Output of a DFT surrogate for possibly hypothetical materials (not first-principles results):

Calculations on Cs₂Cr₄Sn₅Au₇ [#4] with ML-r2SCAN meta-GGA yield a widest phonon gap of 27 cm-1.
Calculations on BaY2Te4 [Pnma] with ML-r2SCAN+rVV10 yield a widest phonon gap of 4 cm-1.
With ML-r2SCAN meta-GGA, we obtain for CaAl4O7 [C2/c] a widest phonon gap of 19 cm-1.
With ML-r2SCAN+U+rVV10, we obtain for MgGa₂Cl₈ [#15] a widest phonon gap of 56 cm-1.
Calculations on BaCdSi2P4 [I-4] with ML-r2SCAN meta-GGA yield a widest phonon gap of 40 cm-1.
Calculations on LuAgTe2 [P3m1] with ML-r2SCAN meta-GGA yield a widest phonon gap of 1 cm-1.
Calculations on CaGa2As2 [R-3m] with ML-r2SCAN meta-GGA yield a widest phonon gap of 2 cm-1.
With ML-r2SCAN meta-GGA, we obtain for BaRhSn [#189] a widest phonon gap of 8 cm-1.
With ML-r2SCAN+rVV10, we obtain for CrSb₂Se₆ [#47] a widest phonon gap of 8 cm-1.
Calculations on Cr₂ZrAu₄ [#12] with ML-r2SCAN meta-GGA yield a widest phonon gap of 8 cm-1.
With ML-r2SCAN+U, we obtain for TeSnMoO₆ [#102] a widest phonon gap of 24 cm-1.
Calculations on BaMg10Zn2 [Pm-3m] with ML-r2SCAN meta-GGA yield a widest phonon gap of 5 cm-1.